Estimates, from a fitted model

For each compound: ML-estimated band gap [electron volts]; ML-estimated thermal conductivity [W/(cm K)]; ML-estimated volume per atom [Å³]; ML-estimated coefficient of linear thermal expansion [10⁻⁶/K]; ML-estimated static permittivity
AgCuGa2Se4: 1.66, 0.0155, 23, 8.2, 10
K2Gd2SnS6: 2.55, 0.0103, 26, 16.2, 12
NaCu3Ge2S6: 2.11, 0.0113, 19.7, 11.2, 10
Mg3BiN (space group Pm-3m): 0.65, 0.0387, 17.0, 14.7, 25
H3Li0.75Na0.25Ir2O6 (space group C2/m): 0.82, 0.0289, 9.2, 14.9, 13
Zn2Mo0.25Mn0.75TeO7: 2.74, 0.0274, 11.6, 7.6, 15
ErSbO4: 4.27, 0.056, 12.5, 6.8, 13
RuO14: 2.40, 0.0224, 15.3, 34.6, 5.1
NH7ZnC5O5S: 4.02, 0.0141, 10.3, 23.6, 4.6
Rb2KYBr6: 5.18, 0.0069, 38, 33.6, 6.6
CsY6NbS2O16: 3.93, 0.0150, 14.4, 11.5, 13
RbGa0.03Al0.97F4: 10.69, 0.0258, 14.0, 19.4, 6.2
Na6MnSb2O10: 2.14, 0.0221, 12.0, 19.3, 10
Ba0.2Ca0.8ZrAl2O6: 5.96, 0.0362, 10.6, 8.2, 17
Cd0.06In0.94Te0.1As0.9: 0.53, 0.0451, 28, 6.0, 15
AgRhS2: 1.09, 0.0294, 18.3, 7.7, 15